Read every value below as a machine-learned estimate of what the stated method would give, not as a calculation or measurement. Some random noise has been added.

For the pair stabilization energy (energy saved by combining two neutral defects into a neutral complex) of a complex of a single Ta adatom and one Ag atom adsorbed on the sheet at nearest-neighbour separation in MoTe2 monolayer, ML-predicted DFT-HSE06 yields about -0.4 eV.
The ML-predicted DFT-HSE06 result for the binding energy (positive if they attract) (between neutral defects) of a B–Se defect pair (B_In–Se_O) in bixbyite In2O3 is 1.1 eV.
For the Zn–Au complex (Zn_Ge–Au_Si) in zinc-blende Si0.5Ge0.5 (ordered alloy), the Eb (positive means attraction) for neutral pair from neutral constituents at the ML-predicted DFT-HSE06 level of theory is about 1.2 eV.
If you need the E_bind (neutral pair from neutral constituents, positive = bound) for the hydrogen–niobium complex (H(i)–Nb(i)) in anatase titanium dioxide (I4_1/amd), ML-predicted DFT-HSE06 gives about 0.3 eV.
Note that the ML-predicted DFT-HSE06 binding energy (drop in energy from two distant neutral defects to one neutral pair) for one Co atom in place of a host W atom and one Hf atom adsorbed on the sheet side by side in WSe2 monolayer is about 3.8 eV.
[ML-predicted DFT-HSE06] The binding energy of the complex (energy cost of separating the pair) for neutral pair from neutral constituents for the Ga–W complex ($\mathrm{Ga_{Si}}$–$\mathrm{W_{Ge}}$) in zinc-blende SiGe (F$\bar{4}$3m, alloy in an ordered configuration) is -0.2 eV.
Method: ML-predicted DFT-r2SCAN; property: interface segregation energy; structure: the Zn-on-Si substitution at the boundary between Si (110) and a film of Cu (remark: an idealized interface); value: -1.4 eV.
For a Sn–Ni defect pair (Sn<sub>Si</sub>–Ni<sub>i</sub>) in zinc blende SiGe (an ordered alloy), the pair binding energy (energy cost of separating the pair) for neutral pair from neutral constituents at the ML-predicted DFT-HSE06 level of theory is 0.2 eV.
For an interface holding 4.0e14 atoms/cm² of N between Ni (111) and Hf-terminated orthorhombic perovskite-type SrHfO3 (010) (remark: not checked against measurements), the ML-predicted DFT-r2SCAN relaxed film-substrate work of separation is 1.0 J m-2.
In the case of a Ca–Pd defect pair (Ca$_\text{Ge}$–Pd$_\text{Si}$) in zincblende Si$_{0.5}$Ge$_{0.5}$ (atomically ordered alloy), the binding energy (positive if they attract) (between neutral defects) from ML-predicted DFT-HSE06 is about 2.2 eV.
ML-predicted DFT-r2SCAN minimum segregation energy (interface minus semiconductor interior, at the most favourable site) for the ScSi/Ge (100) interface with the Co_i defect (remark: an idealized interface): -2.77 eV.
If ML-predicted DFT-r2SCAN is used for a single Hf interstitial at an interface site in the Ta2Co/Si (100) stack (remark: an idealized interface), the resulting interface segregation energy (lowest-energy interface site minus semiconductor bulk site) is about -2.3 eV.
We consider the NiAl (110)/Co2Si-type Ni2Si (210) boundary decorated with 8.1 Cl atoms per square nanometre (remark: not checked against measurements), for which the ML-predicted DFT-r2SCAN relaxed separation energy per unit area is 0.26 J m-2.
In the case of the Pd2Si (Fe2P type)/Ge (111) interface with the Fe interstitial (remark: an idealized interface), the segregation energy (negative when the best interface site is more stable than a site inside the semiconductor) from ML-predicted DFT-r2SCAN is -1.95 eV.
Here the relaxed separation work (lower of the values for leaving the impurity on the film or on the substrate) for the Co (0001)/Ti-terminated tetragonal perovskite-type PbTiO3 (100) interface after the addition of 9.2 Si atoms per square nanometre (remark: not checked against measurements) is given by ML-predicted DFT-r2SCAN as 1.5 J m-2.
The ML-predicted DFT-r2SCAN value of the segregation energy (final minus initial energy as the dopant leaves the semiconductor interior for the best interface site) for one Mn atom in an interstitial position in the interfacial region of Ca/Si (100) (remark: an idealized interface) is -1.6 eV.
For reference, the ML-predicted DFT-HSE06 E<sub>bind</sub> for neutral defects (> 0 is attractive) for a Mn–Cu defect pair (Mn<sub>i</sub>–Cu<sub>Si</sub>) in zinc-blende SiGe (ordered alloy phase) is about 1.92 eV.
